Crystal, Symmetry, Theory, Result
Sc2VAl, #123, ML-r²SCAN, volume-normalised absorption cross-section of a small spherical particle in water over 700–1350 nm 4.9 μm²/μm³
ScZn4Si2, #136, ML-r²SCAN, "vF,rms 6.2 ×10⁵ m/s"
La6RuTi2Pd, #146, ML-r²SCAN, R(450 nm) 57 %
SrLa2O4, #63, ML-r²SCAN shifted to the HSE06 gap, direct absorption onset at α = 10 μm⁻¹ 5.4 eV